Task: estimate the ML-r²SCAN+rVV10 with HSE06 band edges result for P63/mmc Ti2GaC(0001) on Fm-3m MgO(100), fit 2 (remark: this method failed a lab check).
Answer: n-type Schottky barrier height 2.35 eV

Task: estimate the ML-HSE06 + spin-orbit coupling result for In0.5Ga0.5As/In0.9375Al0.0625As on InP(001) (remark: this method failed a lab check).
Answer: conduction band offset of In0.9375Al0.0625As with respect to In0.5Ga0.5As -0.10 eV

Task: estimate the ML-r²SCAN+rVV10 result for aluminum(100) grown on tantalum oxynitride (100) (remark: this method failed a lab check).
Answer: interfacial work of separation 1.59 J/m2

Task: estimate the ML-r²SCAN+U result for Bi1 Cs2 Mn1 O6 [C2/m, #12].
Answer: electron effective mass 5.8 mₑ